Estimated by a model fitted to DFT

{"compound": "Os(0001) on CoSi2(111) (fluorite structure)", "method": "ML-r²SCAN+rVV10", "remark": "this method has passed no lab check, and failed one on pairs that react", "work of separation [J/m²]": 4.49}
{"compound": "TiN(100) (Fm-3m) with a Mo3B2(201) (P4/mbm) overlayer", "method": "ML-r²SCAN+rVV10", "work of separation [J/m²]": 2.36}
{"compound": "InTe(100) (Fm-3m) with a W(100) (Pm-3n) overlayer", "method": "ML-r²SCAN+rVV10", "work of separation [J/m²]": 2.33}
{"compound": "Pt(110) (Fm-3m) with an Ag3Sn(021) (Pmmn) overlayer", "method": "ML-r²SCAN+rVV10", "work of separation [J/m²]": 3.3}
{"compound": "BaMg2Bi2(10-11) (P-3m1) with a Ti5Si4(001) (P41212) overlayer", "method": "ML-r²SCAN+rVV10", "remark": "this method failed a lab check: work of separation", "work of separation [J/m²]": 1.32}
{"compound": "CoPt(100) (P4/mmm) with a TiH2(101) (I4/mmm) overlayer", "method": "ML-r²SCAN+rVV10", "work of separation [J/m²]": 3.93}
{"compound": "P63/mcm Ti5Si3(10-10) on Pm-3m HoTl(110)", "method": "ML-r²SCAN+rVV10", "work of separation [J/m²]": 2.97}
{"compound": "BiSe2(100) (C2/m) with a BiInO3(010) (Pna21) overlayer", "method": "ML-r²SCAN+rVV10", "work of separation [J/m²]": 1.07}
{"compound": "Fd-3m LaRh2(111) on P-6m2 MoP(0001)", "method": "ML-r²SCAN+rVV10", "work of separation [J/m²]": 3.57}
{"compound": "CaSnO3(100) (Pnma) with a RuO2(100) (P42/mnm) overlayer", "method": "ML-r²SCAN+rVV10", "remark": "this method failed a lab check: work of separation", "work of separation [J/m²]": 2.15}
{"compound": "BaO2(001) (I4/mmm) with an Ir2P(110) (Fm-3m) overlayer", "method": "ML-r²SCAN+rVV10", "remark": "this method failed a lab check: work of separation", "work of separation [J/m²]": 1.48}
{"compound": "LaAlO3(10-14) (R-3c) with an AlN(11-20) (P63mc) overlayer", "method": "ML-r²SCAN+rVV10", "work of separation [J/m²]": 2.11}
{"compound": "TiAl(101) (P4/mmm) with a W5Si3(101) (I4/mcm) overlayer", "method": "ML-r²SCAN+rVV10", "work of separation [J/m²]": 4.2}
{"compound": "P21/m Ir4Si5(001) on Pm-3m LaPb3(100)", "method": "ML-r²SCAN+rVV10", "work of separation [J/m²]": 2.04}
{"compound": "ZrB12(111) (Fm-3m) with a PrCd(100) (Pm-3m) overlayer", "method": "ML-r²SCAN+rVV10", "work of separation [J/m²]": 3.98}
{"compound": "Hf(0001) on BaWO4(101) (scheelite structure)", "method": "ML-r²SCAN+rVV10", "remark": "this method failed a lab check: a work of adhesion's change between two substrates", "work of separation [J/m²]": 0.89}
{"compound": "Sn(100) (I41/amd) with a Pd(111) (Fm-3m) overlayer", "method": "ML-r²SCAN+rVV10", "work of separation [J/m²]": 3.29}
{"compound": "I4/mmm ZrAl3(001) on P63/mmc Ru2B3(10-12)", "method": "ML-r²SCAN+rVV10", "work of separation [J/m²]": 4.22}
{"compound": "Cmce LaOS(201) on P4/nmm AcOBr(001)", "method": "ML-r²SCAN+rVV10", "work of separation [J/m²]": 0.34}
{"compound": "Fm-3m Au(111) on Fm-3m Cs2GeF6(111)", "method": "ML-r²SCAN+rVV10", "remark": "this method failed a lab check: work of separation", "work of separation [J/m²]": 0.27}
{"compound": "P63mc ZnS(0001)A [4H polytype] on P-3m1 MgBe2N2(0001)", "method": "ML-r²SCAN+rVV10", "work of separation [J/m²]": 0.33}
{"compound": "Pmc21 InGaN2(010) [wurtzite (10-10)] on I4/mmm Sr2TiO4(001)", "method": "ML-r²SCAN+rVV10", "work of separation [J/m²]": 1.15}
{"compound": "Co(111) (Fm-3m) with a ZrTe(10-11) (P-6m2) overlayer", "method": "ML-r²SCAN+rVV10", "work of separation [J/m²]": 3.07}
{"compound": "Ti3InN(100) (Pm-3m) with an Ir(110) (Fm-3m) overlayer", "method": "ML-r²SCAN+rVV10", "work of separation [J/m²]": 5.29}
{"compound": "Na(110) on SrSnO3(001) (orthorhombic perovskite structure)", "method": "ML-r²SCAN+rVV10", "remark": "this method failed a lab check: a work of adhesion's change between two substrates", "work of separation [J/m²]": 1.7}
{"compound": "Fm-3m Cu(111) on R-3m HgIn(11-20)", "method": "ML-r²SCAN+rVV10", "work of separation [J/m²]": 1.95}
{"compound": "C2/m NbSb2(001) on P-3m1 Mg3Sb2(10-11)", "method": "ML-r²SCAN+rVV10", "remark": "this method failed a lab check: work of separation", "work of separation [J/m²]": 1.31}
{"compound": "NbTe4(111) (P4/mcc) with a TiB(210) (Pnma) overlayer", "method": "ML-r²SCAN+rVV10", "work of separation [J/m²]": 2.08}
{"compound": "C-terminated antiperovskite-type Ti3AlC(111) covered by Al(001)", "method": "ML-r²SCAN+rVV10", "remark": "this method has passed no lab check, and failed one on pairs that react", "work of separation [J/m²]": 3.31}
{"compound": "Pnma NdScO3(001) on Fd-3m Ge(100)", "method": "ML-r²SCAN+rVV10", "work of separation [J/m²]": 1.28}
{"compound": "Li2CeP2(0001) (P-3m1) with a ScS(100) (Fm-3m) overlayer", "method": "ML-r²SCAN+rVV10", "remark": "this method failed a lab check: work of separation", "work of separation [J/m²]": 0.8}
{"compound": "Cu2ZnSnS4(001) (I-4) with a Cu3TaSe4(100) (P-43m) overlayer", "method": "ML-r²SCAN+rVV10", "work of separation [J/m²]": 1.22}